Estimates for ideal, clean interfaces

With estimated r²SCAN+rVV10, we obtain for rhombohedral Y<sub>2</sub>C(0001)/tetragonal Co<sub>2</sub>B(211) a work of separation of 3.53 J/m².
Calculations on Im-3m K(110) on Cmcm ZrGe2(021) with estimated r²SCAN+rVV10 yield a work of separation of 1.05 J/m².
Calculations on trigonal BaMg<sub>2</sub>Bi<sub>2</sub>(0001)/rhombohedral KPrS<sub>2</sub>(10-14) with estimated r²SCAN+rVV10 yield a work of separation of 0.66 J/m².
Calculations on Fm-3m TaN(100) on P63/mmc Ti2GaC(0001) with estimated r²SCAN+rVV10 yield a work of separation of 4.16 J/m².
With estimated r²SCAN+rVV10, we obtain for Li(110) on a RuSi(110) substrate (remark: this method has passed no lab check, and failed one on pairs that react) a work of separation of 2.11 J/m².
With estimated r²SCAN+rVV10, we obtain for Zn(0001) on an InTaO<sub>4</sub>(−111) substrate (remark: this method failed a lab check: a work of adhesion's change between two substrates) a work of separation of 0.74 J/m².
Calculations on Fm-3m TiC(100) on R32 Ni3Se2(01-12) with estimated r²SCAN+rVV10 yield a work of separation of 0.75 J/m².
With estimated r²SCAN+rVV10, we obtain for P6/mmm BaAg5(10-10) on C2/c Cu6Sn5(001) a work of separation of 1.82 J/m².
Calculations on orthorhombic Zr<sub>3</sub>AlN(001)/rhombohedral YI<sub>3</sub>(0001) with estimated r²SCAN+rVV10 (remark: this method failed a lab check: work of separation) yield a work of separation of 0.44 J/m².
Calculations on tetragonal MoSi<sub>2</sub>(101)/cubic LiTl(100) with estimated r²SCAN+rVV10 yield a work of separation of 1.9 J/m².
Calculations on hexagonal TaSi<sub>2</sub>(10-10)/monoclinic CuAl(001) with estimated r²SCAN+rVV10 yield a work of separation of 3.29 J/m².
Calculations on Ni(111) on a ScB<sub>2</sub>(10−11) substrate with estimated r²SCAN+rVV10 (remark: this method has passed no lab check, and failed one on pairs that react) yield a work of separation of 4.14 J/m².
With estimated r²SCAN+rVV10, we obtain for cubic Ir(110)/orthorhombic Ca<sub>2</sub>Si(001) (remark: this method failed a lab check: work of separation) a work of separation of 3.6 J/m².
Calculations on cubic PrCd(111)/orthorhombic ScSi(001) with estimated r²SCAN+rVV10 yield a work of separation of 1.89 J/m².
Calculations on orthorhombic RuAl<sub>2</sub>(001)/rhombohedral IrF<sub>3</sub>(01-12) with estimated r²SCAN+rVV10 yield a work of separation of 1.9 J/m².
With estimated r²SCAN+rVV10, we obtain for orthorhombic BaGeO<sub>3</sub>(001)/orthorhombic Te<sub>2</sub>SO<sub>7</sub>(110) a work of separation of 0.79 J/m².
With estimated r²SCAN+rVV10, we obtain for cubic YIr<sub>2</sub>(111)/hexagonal Sc<sub>2</sub>O<sub>2</sub>S(0001) (remark: this method failed a lab check: work of separation) a work of separation of 1.67 J/m².
With estimated r²SCAN+rVV10, we obtain for cubic Co(110)/orthorhombic LaYO<sub>3</sub>(001) (remark: this method failed a lab check: work of separation) a work of separation of 2.07 J/m².
With estimated r²SCAN+rVV10, we obtain for Pmmn CuTe(001) on P-31m SrSb2O6(10-11) (remark: this method failed a lab check: work of separation) a work of separation of 0.29 J/m².
Calculations on Re(0001) on an OsO<sub>2</sub>(101) substrate with estimated r²SCAN+rVV10 (remark: this method has passed no lab check, and failed one on pairs that react) yield a work of separation of 3.64 J/m².
Calculations on trigonal Ta<sub>2</sub>C(10-10)/tetragonal HfGeO<sub>4</sub>(001) with estimated r²SCAN+rVV10 (remark: this method failed a lab check: work of separation) yield a work of separation of 3.07 J/m².
Calculations on tetragonal Nb<sub>4</sub>O<sub>5</sub>(101)/tetragonal TaAs(001) with estimated r²SCAN+rVV10 yield a work of separation of 3.1 J/m².
Calculations on cubic Y<sub>2</sub>O<sub>3</sub>(110)/rhombohedral Ga<sub>7</sub>Te<sub>10</sub>(01-12) with estimated r²SCAN+rVV10 yield a work of separation of 0.83 J/m².
Calculations on hexagonal CdBr<sub>2</sub>(0001)/hexagonal MoSe<sub>2</sub>(0001) with estimated r²SCAN+rVV10 yield a work of separation of 0.25 J/m².
With estimated r²SCAN+rVV10, we obtain for rhombohedral Bi(0001)/trigonal Co<sub>2</sub>AlSi<sub>2</sub>(0001) a work of separation of 0.63 J/m².
With estimated r²SCAN+rVV10, we obtain for P-62m TaN(10-10) on P4/nmm BiOCl(001) (remark: this method failed a lab check: work of separation) a work of separation of 0.88 J/m².
With estimated r²SCAN+rVV10, we obtain for hexagonal Zr(10-11)/cubic ZnAl<sub>2</sub>O<sub>4</sub>(110) (remark: this method failed a lab check: work of separation) a work of separation of 2.59 J/m².
Calculations on cubic PrPt<sub>2</sub>(100)/cubic BaNbO<sub>3</sub>(100) with estimated r²SCAN+rVV10 yield a work of separation of 2.34 J/m².
Calculations on hexagonal ZrNi<sub>3</sub>(10-10)/orthorhombic BeAl<sub>2</sub>O<sub>4</sub>(100) with estimated r²SCAN+rVV10 (remark: this method failed a lab check: work of separation) yield a work of separation of 3.32 J/m².
With estimated r²SCAN+rVV10, we obtain for P63/mmc Lu(10-10) on Pna21 MgGeN2(010) (remark: this method failed a lab check: work of separation) a work of separation of 3.02 J/m².
Calculations on R-3m PtCoO2(01-12) on C2/m TiO(20-1) with estimated r²SCAN+rVV10 yield a work of separation of 3.23 J/m².
Calculations on orthorhombic Y<sub>3</sub>Ge<sub>5</sub>(010)/hexagonal Os(10-11) with estimated r²SCAN+rVV10 yield a work of separation of 3.78 J/m².